{"formula": "CsAgScCl5", "sg": "C2/c", "xc": "ML-r2SCAN+rVV10", "ΔH_f [eV per atom]": -2.02}
{"formula": "Y2MoH16Ru3C13O14", "sg": "P1", "xc": "ML-DFT-r2SCAN", "remark": "without LO-TO splitting", "ω_max(Γ) [1/cm]": 3322}
{"formula": "Zr3MoN2(101) surface", "sg": "Cmcm", "xc": "ML-DFT-r2SCAN", "work function [eV]": 3.47}
{"formula": "CsK2Ag3Sb2", "sg": "C2/m", "xc": "ML-r2SCAN+rVV10", "ΔH_f [eV per atom]": -0.39}
{"formula": "Sb5Rh15BrCl3O16(102) surface", "sg": "P21/m", "xc": "ML-r2SCAN+U+rVV10", "work function [eV]": 5.09}
{"formula": "stack with a mixed oxide of carbon (75%) and lutetium (25%) between amorphous SiO2 and amorphous HfO2", "xc": "ML-DFT-r2SCAN", "remark": "a learned potential made the glass; this method failed a lab check; the HfO2 is largely crystalline", "ΔVt [V]": -0.460}
{"formula": "HfIr3 (110) on a tungsten diselenide (0001) substrate", "xc": "ML-r2SCAN+rVV10", "remark": "this method failed a lab check", "interfacial work of separation [J m⁻²]": 1.45}
{"formula": "LaAlO3", "sg": "Pnma", "case": "vacancy-mediated O self-diffusion, ion charge: -2, path: the easiest", "xc": "ML-r2SCAN on a learned potential's paths", "activation energy for migration [eV]": 0.48}